Surrogate-model predictions

The (Ca_Hf + Ca_Hf) complex in monoclinic HfO2 (space group P21/c) was studied in surrogate HSE06 hybrid DFT (remark: shallow levels aren't counted), where its transition level above valence band (0/-1) equals 1.07 eV.
Li on Be's site next to interstitial vanadium (V, which isn't a vacancy) in wurtzite BeO (space group P63mc) was studied in estimated HSE06 hybrid DFT (remark: shallow levels aren't counted), where its transition level above valence band (-2/-4) equals 9.53 eV.